Task: estimate the ML-r2SCAN meta-GGA result for Nd3Sb5O12 in I-43m.
Answer: r2SCAN electronic dielectric constant 4.60